orthorhombic CaPa₂Ga₂Co₄ (Immm); ML-r2SCAN; cohesive energy with spin-orbit coupling 4.4 eV/atom
tetragonal Pd₁₄AgSn (P4/mmm); ML-r2SCAN; cohesive energy with spin-orbit coupling 4.1 eV/atom
SrInNi7Pt4 (P3m1); ML-r2SCAN; cohesive energy with spin-orbit coupling 4.5 eV/atom
orthorhombic Y₃RuPt₂InAg₂ (Amm2); ML-r2SCAN; cohesive energy with spin-orbit coupling 4.8 eV/atom
monoclinic Se₂Pd₃Pt₄ (C2/m); ML-r2SCAN; cohesive energy with spin-orbit coupling 4.3 eV/atom
tetragonal Tm₂RhIn₈ (P4/mmm); ML-r2SCAN; cohesive energy with spin-orbit coupling 3.4 eV/atom
La2Ir4Ge3Si (P-4m2); ML-r2SCAN; cohesive energy with spin-orbit coupling 5.8 eV/atom
Ga8Pt2Ge (C2/m); ML-r2SCAN; cohesive energy with spin-orbit coupling 3.5 eV/atom
orthorhombic SrSc₃Ti₆Au₄ (Pnma); ML-r2SCAN; cohesive energy with spin-orbit coupling 4.4 eV/atom
SbAuO3 (Cmcm); ML-r2SCAN; cohesive energy with spin-orbit coupling 3.7 eV/atom
monoclinic Y₁₂InAgI₂₀ (P2); ML-r²SCAN+rVV10; cohesive energy with spin-orbit coupling 3.7 eV/atom
orthorhombic ZrSc₃Co₈GeBi₃ (Amm2); ML-r2SCAN; cohesive energy with spin-orbit coupling 4.2 eV/atom
orthorhombic Co₃Cu (Pmm2); ML-r2SCAN; cohesive energy with spin-orbit coupling 4.4 eV/atom
rhombohedral LaIn₅Sb (R3̄); ML-r2SCAN; cohesive energy with spin-orbit coupling 2.8 eV/atom
monoclinic CaPt₂Bi₂ (P2₁/m); ML-r²SCAN+rVV10; cohesive energy with spin-orbit coupling 3.9 eV/atom
cubic YMgAuGa (F4̄3m); ML-r2SCAN; cohesive energy with spin-orbit coupling 3.7 eV/atom
hexagonal MoNb₃Te₆ (P6₃22); ML-r²SCAN+rVV10; cohesive energy with spin-orbit coupling 4.4 eV/atom
monoclinic Cs₃In₂As₃ (C2/m); ML-r²SCAN+rVV10; cohesive energy with spin-orbit coupling 2.7 eV/atom
Ba2PtIn6Cu (C2/m); ML-r2SCAN; cohesive energy with spin-orbit coupling 3.1 eV/atom
orthorhombic Ca₃Sc₂BN₆ (Pmn2₁); ML-r2SCAN; cohesive energy with spin-orbit coupling 5.5 eV/atom
orthorhombic terbium(III) oxide (Immm); ML-r2SCAN; cohesive energy with spin-orbit coupling 7.1 eV/atom
orthorhombic Tl₃VTe₂S₂ (Fmm2); ML-r²SCAN+rVV10; cohesive energy with spin-orbit coupling 3.1 eV/atom
orthorhombic Ca₂Y₅Al₈Pd₂₀ (Fmmm); ML-r2SCAN; cohesive energy with spin-orbit coupling 4.8 eV/atom
tetragonal Sc₂GaMoS₂ (I4̄2m); ML-r2SCAN; cohesive energy with spin-orbit coupling 5.0 eV/atom
orthorhombic ZrTi₃Si₄Se₄ (Pmma); ML-r2SCAN; cohesive energy with spin-orbit coupling 5.0 eV/atom
trigonal SrZrPt₂Ga₂ (P3̄m1); ML-r2SCAN; cohesive energy with spin-orbit coupling 4.8 eV/atom
monoclinic Ta₄Tl₇InGe₄N₂₀ (P2₁/c); ML-r2SCAN; cohesive energy with spin-orbit coupling 4.5 eV/atom
Ca4YScAg6Pt4 (R-3m); ML-r2SCAN; cohesive energy with spin-orbit coupling 4.0 eV/atom
hexagonal Zr₆PdBi₂ (P6̄2m); ML-r2SCAN; cohesive energy with spin-orbit coupling 5.0 eV/atom
orthorhombic Li₃SbSe₃ (Pna2₁); ML-r²SCAN+rVV10; cohesive energy with spin-orbit coupling 3.2 eV/atom
trigonal Sr₇AlSi₃Ni₃Ir₇ (P3m1); ML-r²SCAN+rVV10; cohesive energy with spin-orbit coupling 5.0 eV/atom
tetragonal La₂RuAl₃As₄ (P4̄m2); ML-r2SCAN; cohesive energy with spin-orbit coupling 4.5 eV/atom